Throughout this document, values are a machine-learned model's estimates of what the named functional would produce, not calculations or measurements. Some random noise has been added.

ML-estimated DFT-HSE06 predicts the binding energy Eb for neutral defects (energy cost of separating the pair) for interstitial sulfur neighboring substitutional nitrogen in α-Ge to be 2.5 eV.
For the full dissociation energy (cost of separating the cluster into a vacancy and individual dopants, all neutral) for a complex of one vacancy and two Mg on adjoining lattice sites in germanium, the ML-estimated DFT-HSE06 value is 2.9 eV.
ML-estimated DFT-HSE06 puts the binding energy (positive if they attract) (between neutral defects) for Hf on a lattice site next to Na on a lattice site (Hf_Ge–Na_Ge) in α-germanium at about 2.3 eV.
With ML-estimated DFT-HSE06, the binding energy for neutral defects (positive = bound) for interstitial Al next to interstitial Li in diamond-cubic Ge (Fd-3m) is 1.1 eV.
For the Nb-Ni pair (Nb_Ge–Ni_i) in zinc blende Si0.5Ge0.5 (F-43m, ordered alloy phase), ML-estimated DFT-HSE06 gives the binding energy (positive if they attract) (between neutral defects) as 2.09 eV.
Modelling the Ag–Au complex (Ag$_{Si}$–Au$_{Ge}$) in zinc-blende Si$_{0.5}$Ge$_{0.5}$ (an ordered alloy) with ML-estimated DFT-HSE06, one finds that the pairing energy (neutral defects, positive = bound) is about 0.43 eV.
The ML-estimated DFT-HSE06 data give the interstitial trapping energy (energy before capture minus energy after, neutral charge states throughout) for the defect in diamond cubic Si made by adding the Mo interstitial to a vacancy decorated with three Ga on adjacent substitutional sites as 2.05 eV.
Our ML-estimated DFT-HSE06 estimate of the association energy (neutral pair from neutral constituents, positive means attraction) for Pt on Si's site next to W on Ge's site in zinc-blende SiGe (F-43m, an ordered alloy) is 0.6 eV.
